ML-r2SCAN gives CaRu3Fe2 (space group P6/mmm) a cell volume per atom of 15.9 Å^3/atom.
ML-r2SCAN+rVV10 gives the mercury bismuth telluride HgBi6Te10 (space group R-3m, #166) (evaluated at temperature T = 300 K) a thermal-conductivity-weighted median phonon lifetime of 13.9 ps.